ML estimates (not first-principles results):

* CeMgPb [P-62m]: ML-r²SCAN root-mean-square Fermi velocity 2.5 ×10⁵ m/s
* La3Mg2Pt3In [Amm2]: ML-r²SCAN root-mean-square Fermi velocity 3.7 ×10⁵ m/s
* Ti4CoIrAl2 [P-4m2]: ML-r²SCAN root-mean-square Fermi velocity 2.2 ×10⁵ m/s
* Mo6PrTe8 [R-3]: ML-r²SCAN root-mean-square Fermi velocity 1.6 ×10⁵ m/s
* COSc2 [C2/c]: ML-r²SCAN root-mean-square Fermi velocity 2.8 ×10⁵ m/s
* InPt2Zn [Pmmn]: ML-r²SCAN root-mean-square Fermi velocity 10 ×10⁵ m/s
* AlAu3MnPtSb8 [P42/mmc]: ML-r²SCAN root-mean-square Fermi velocity 5.5 ×10⁵ m/s
* InRh2Sn4 [R-3m]: ML-r²SCAN root-mean-square Fermi velocity 7.7 ×10⁵ m/s
* HfTe [Pnma]: ML-r²SCAN root-mean-square Fermi velocity 3.4 ×10⁵ m/s
* Au3TaV [Cmcm]: ML-r²SCAN root-mean-square Fermi velocity 3.5 ×10⁵ m/s
* AgMg5Zn4 [P4/mmm]: ML-r²SCAN root-mean-square Fermi velocity 12 ×10⁵ m/s
* Ca2In3Mg [P63/mmc]: ML-r²SCAN root-mean-square Fermi velocity 6.1 ×10⁵ m/s
* In2La5Pd [Pbam]: ML-r²SCAN root-mean-square Fermi velocity 2.1 ×10⁵ m/s
* GaMo6Ru [P4mm]: ML-r²SCAN root-mean-square Fermi velocity 3.8 ×10⁵ m/s
* MgAg3Zn [Cmcm]: ML-r²SCAN root-mean-square Fermi velocity 12 ×10⁵ m/s
* Ga5Ti4Cu4 [I4/m]: ML-r²SCAN root-mean-square Fermi velocity 2.9 ×10⁵ m/s
* Ir4Sb4Y3 [Immm]: ML-r²SCAN root-mean-square Fermi velocity 3.9 ×10⁵ m/s
* Ir2LuMn [P2/m]: ML-r²SCAN root-mean-square Fermi velocity 4.4 ×10⁵ m/s
* IrLa2Pt [Fm-3m]: ML-r²SCAN root-mean-square Fermi velocity 7.3 ×10⁵ m/s
* GaGe4Ir5Rh4Zn2 [P1]: ML-r²SCAN root-mean-square Fermi velocity 4.2 ×10⁵ m/s
* EuNb6Cl18 [R-3]: ML-r2SCAN+rVV10 root-mean-square Fermi velocity 0.76 ×10⁵ m/s
* As12CrNi [Amm2]: ML-r²SCAN root-mean-square Fermi velocity 4.6 ×10⁵ m/s
* Rh5Ca4Sn [P4/mmm]: ML-r²SCAN root-mean-square Fermi velocity 6.1 ×10⁵ m/s
* La3Ni2 [R-3]: ML-r²SCAN root-mean-square Fermi velocity 2.2 ×10⁵ m/s
* Lu2ScTcC4 [Immm]: ML-r²SCAN root-mean-square Fermi velocity 4.2 ×10⁵ m/s
* In4Mn2Pd2SeZn3 [P-4m2]: ML-r²SCAN root-mean-square Fermi velocity 5.4 ×10⁵ m/s
* Cu4Sc5 [P63/mcm]: ML-r²SCAN root-mean-square Fermi velocity 2.2 ×10⁵ m/s
* Mg2Pd2TiW2 [Immm]: ML-r²SCAN root-mean-square Fermi velocity 5.0 ×10⁵ m/s
* IrLiMgSn [F-43m]: ML-r²SCAN root-mean-square Fermi velocity 9 ×10⁵ m/s
* CoPt2Ti3 [P4/mmm]: ML-r²SCAN root-mean-square Fermi velocity 3.2 ×10⁵ m/s
* Ba2Pt6GeSb [R-3m]: ML-r²SCAN root-mean-square Fermi velocity 4.9 ×10⁵ m/s
* K3Cu2InF9 [P-3m1]: ML-r²SCAN root-mean-square Fermi velocity 1.4 ×10⁵ m/s